These calculated values have been blurred a little, so none is exact

[approximate HSE06] monoclinic ZrO2, single Y atom replacing Zr directly beside the F-on-O substitution: +1/0 transition level relative to the CBM (downward) = 5.06 eV
[approximate HSE06] 4H-SiC (P63mc), Al-on-Si substitution as a nearest neighbour of the C vacancy: binding energy, neutral complex from neutral partners = 3.07 eV
[approximate HSE06] sapphire (Al2O3), Ga occupying one Al site with the Al vacancy as its nearest neighbour (remark: Ga_Al–v_Al can rearrange into a lower defect; v_Al can rearrange into a lower defect): complex binding energy for total charge -1 = -0.1 eV
[approximate HSE06] c-Si, Se_Si substitution next to a vacancy on the silicon site: (0/-1) level measured from the valence band maximum = 2.03 eV